Values estimated by a neural network (not simulated directly):

With ML-r²SCAN, we obtain for Sr₁₀SiP₇N₉ in P2₁/c an electron effective mass including polaronic renormalisation of 1.65 mₑ.
With ML-r²SCAN, we obtain for IrSiAs₃ in Pc an electron effective mass including polaronic renormalisation of 0.352 mₑ.
Calculations on BiAuO2 in Pca21 with ML-r²SCAN yield an electron effective mass including polaronic renormalisation of 0.61 mₑ.
With ML-r2SCAN+rVV10 and r2SCAN, we obtain for MoWSe₂S₂ in P-3m1 an electron effective mass including polaronic renormalisation of 0.53 mₑ.
With ML-r2SCAN+rVV10 and r2SCAN, we obtain for GaInCdTe₄ in I-4 an electron effective mass including polaronic renormalisation of 0.201 mₑ.
Calculations on V₃Sc₂O₈ in Cmc2₁ with ML-r²SCAN yield an electron effective mass including polaronic renormalisation of 5.8 mₑ.
Calculations on In₃NS₃ in Pnma with ML-r²SCAN yield an electron effective mass including polaronic renormalisation of 0.183 mₑ.
Calculations on BaZrN2 in P4/nmm with ML-r²SCAN yield an electron effective mass including polaronic renormalisation of 0.48 mₑ.
Calculations on Mg2CdS3 in Cc with ML-r2SCAN+rVV10 and r2SCAN yield an electron effective mass including polaronic renormalisation of 0.294 mₑ.
Calculations on BiSeBr (bismuth selenobromide) in Pnma with ML-r2SCAN+rVV10 and r2SCAN yield an electron effective mass including polaronic renormalisation of 0.50 mₑ.
Calculations on TiN₂ (titanium dinitride) in P4₁2₁2 with ML-r²SCAN yield an electron effective mass including polaronic renormalisation of 1.11 mₑ.
Calculations on Mg3Ga2P4 in C2/c with ML-r²SCAN yield an electron effective mass including polaronic renormalisation of 0.55 mₑ.
Calculations on Mg₂CaSrBaF₁₀ in P-1 with ML-r²SCAN yield an electron effective mass including polaronic renormalisation of 1.80 mₑ.
With ML-r2SCAN+rVV10 and r2SCAN, we obtain for Mg4Te3S in R3m an electron effective mass including polaronic renormalisation of 0.275 mₑ.
With ML-r2SCAN+rVV10 and r2SCAN, we obtain for ZnLuCsTe₃ in Cmcm an electron effective mass including polaronic renormalisation of 0.65 mₑ.
Calculations on Sc₃RbO₅ in Pnma with ML-r²SCAN yield an electron effective mass including polaronic renormalisation of 3.12 mₑ.